Estimates for ideal, clean interfaces

| compound | functional | remark | W_sep [J m⁻²] |
|---|---|---|---|
| Ru(0001) deposited on YB6(111) | ML-predicted r²SCAN+rVV10 | this method has passed no lab check, and failed one on pairs that react | 3.47 |
| trigonal SiO2(10-11) on skutterudite IrAs3(110) | ML-predicted r²SCAN+rVV10 | - | 1.72 |
| B1 KI(110) on rhombohedral Ga7Te10(01-12) | ML-predicted r²SCAN+rVV10 | - | 0.33 |
| pyrochlore Bi2Ir2O7(111) on rhombohedral GeSb2Te4(0001) | ML-predicted r²SCAN+rVV10 | this method failed a lab check: work of separation | 0.88 |
| Fd-3m ZrW2(100) on Cmcm HfSi2(010) | ML-predicted r²SCAN+rVV10 | - | 5.25 |
| hexagonal WB2(0001) on monoclinic CaGa4O7(20-1) | ML-predicted r²SCAN+rVV10 | this method failed a lab check: work of separation | 1.97 |
| Im-3m Fe(110) on P63/mcm Hf5Ge3(10-11) | ML-predicted r²SCAN+rVV10 | - | 3.75 |
| trigonal Mg4Ta2O9(0001) on hexagonal MoSe2(0001) | ML-predicted r²SCAN+rVV10 | - | 0.47 |